# A fitted model's guesses for real and hypothetical materials

ML-r²SCAN+U run on Cs₂WF₆(0001) in No. 164 finished: predicted E_gap at the surface = 2.11 eV
ML-r2SCAN run on H₁₃C₁₀N₃O₂(010) in No. 1 finished: predicted E_gap at the surface = 3.55 eV
ML-r²SCAN+rVV10 run on Bi₃ScTe₆(145̄0) in No. 148 finished: predicted E_gap at the surface = 1.10 eV
ML-r²SCAN+rVV10 run on Cs₂GeS₃(101̄) in No. 2 finished: predicted E_gap at the surface = 2.82 eV
ML-r²SCAN+rVV10 run on K3GdAs2S8 in C2/c, (001) surface finished: predicted E_gap at the surface = 2.05 eV
ML-r²SCAN+U run on MgNiZrO₄(101) in No. 74 finished: predicted E_gap at the surface = 2.45 eV
ML-r²SCAN+rVV10 run on NaGdSe₂(0001) in No. 166 finished: predicted E_gap at the surface = 2.12 eV
ML-r²SCAN+rVV10 run on Sb₂Se₂S(001) in No. 12 finished: predicted E_gap at the surface = 0.91 eV
ML-r2SCAN run on BaO2 in Cmce, (001) surface finished: predicted E_gap at the surface = 2.97 eV
ML-r2SCAN run on gallium oxide (Ga₂O₃) in No. 33, (010) surface plane finished: predicted E_gap at the surface = 2.26 eV
ML-r²SCAN+U run on La₂CoF₈(201) in No. 12 finished: predicted E_gap at the surface = 3.62 eV
ML-r2SCAN run on NaBSe2 in R-3c, (0001) surface finished: predicted E_gap at the surface = 2.25 eV
ML-r2SCAN run on In6WO12 in R-3, (2-1-13) surface finished: predicted E_gap at the surface = 1.90 eV
ML-r2SCAN run on Zn₁₆Sn₁₆O₄₇S(110) in No. 8 finished: predicted E_gap at the surface = 1.08 eV
ML-r²SCAN+rVV10 run on Ga₂InSb₃(100) in No. 119 finished: predicted E_gap at the surface = 0.24 eV
ML-r2SCAN run on yttrium nitride (YN) in No. 71, (011) surface plane finished: predicted E_gap at the surface = 0.54 eV
ML-r2SCAN run on Cu₂CTeS₂(100) in No. 44 finished: predicted E_gap at the surface = 0.47 eV
ML-r²SCAN+rVV10 run on Cs₃Sc₂Cl₉(112̄0) in No. 167 finished: predicted E_gap at the surface = 4.39 eV
ML-r2SCAN run on Gd₃GaO₆(415̄0) in No. 148 finished: predicted E_gap at the surface = 2.84 eV
ML-r2SCAN run on Ba3WO6 in C2/m, (110) surface finished: predicted E_gap at the surface = 2.88 eV
ML-r²SCAN+U+rVV10 run on Si₄H₁₂N₂O₁₀Sc₂V₂(011) in No. 14 finished: predicted E_gap at the surface = 1.42 eV
ML-r2SCAN run on Ag₄(SSe₄)Te(100) in No. 198 finished: predicted E_gap at the surface = 0.64 eV
ML-r²SCAN+rVV10 run on TiBr₂O₆F₂(101̄0) in No. 147 finished: predicted E_gap at the surface = 3.30 eV
ML-r²SCAN+rVV10 run on InAlSb2 in P-4m2, (001) surface finished: predicted E_gap at the surface = 0.81 eV